The following values are all machine-learning estimates of the named functional's results, rather than calculations or measurements. Some random noise has been added.

The ML-predicted HSE06 hybrid DFT result for the association energy (neutral defects, isolated defects minus complex) of O_{N}–Na_{Al} in wurtzite aluminium nitride is 5.3 eV.
When the Zn_i defect added to the vacancy-dopant cluster Zn3V in diamond cubic elemental silicon (remark: all defects neutral) is treated with ML-predicted HSE06 hybrid DFT, the stepwise interstitial binding energy is about 2.90 eV.
When the Nb(110)/S-terminated Ti2SC(0001) interface with a sheet density of 7.9e14 S atoms per cm² (remark: not checked against measurements) is treated with ML-predicted r2SCAN meta-GGA, the relaxed separation work is about 0.1 J m-2.
[ML-predicted r2SCAN meta-GGA] The dopant segregation energy for the N interstitial located at the SiGe(100)/Pd (fcc) boundary (remark: an idealized interface) is -1.67 eV.
As for the Fe_i defect at the interface of VSi2 on Si(110) (remark: an idealized interface), the segregation energy (final minus initial energy as the dopant leaves the semiconductor interior for the best interface site) with ML-predicted r2SCAN meta-GGA comes out at -2.4 eV.
In the ML-predicted HSE06 hybrid DFT description of a complex of an interstitial chromium atom and an yttrium-on-silicon substitution in zinc blende Si0.5Ge0.5 (atomically ordered alloy), the binding energy (positive if they attract) (between neutral defects) is about 2.1 eV.
